Estimated by a model fitted to DFT

tantalum disilicide (101̄1) covered by niobium digermanide (101̄1)
functional: ML-predicted r2SCAN+rVV10
interface separation energy: 3.72 J m⁻²